{"formula": "BiCrO3", "sg": "#167", "xc": "ML-r2SCAN+U", "elastic shear modulus [GPa]": 93}